orthorhombic Li$_5$Ce$_5$B$_{48}$ (Pmmm)
functional: ML-DFT (r2SCAN)
estimated E$_g$: 0.0 eV

tetragonal Al$_2$Ga$_{12}$MoRh$_3$ (I4/mcm)
functional: ML-DFT (r2SCAN)
estimated E$_g$: 0.0 eV

monoclinic Mg$_3$(SeO$_3$)$_2$Br$_2$ (C2/m)
functional: ML-r2SCAN+rVV10
estimated E$_g$: 4.3 eV

Al6Zn6Ga3Cu4Ni10 (F-43m)
functional: ML-DFT (r2SCAN)
estimated E$_g$: 0.0 eV